Ba2CuSeO6 (P-1) by ML-r2SCAN and HSE06 => highest polar LO phonon frequency 741 cm^-1
Ti-Ga compound TiGa3 (Cmcm) by ML-DFT (r2SCAN) => max. plasma freq. 4.74 eV
Ca-Au-Ga compound CaAu2Ga2 (I4/mmm) by ML-DFT (r2SCAN) => ρλ along the most favorable axis 9.6 ×10⁻¹⁶ Ω m²
BaMnSc2O5 (barium manganese scandium oxide) (P21/c), (001) slab by ML-r2SCAN+U => estimated surface electronic gap 2.01 eV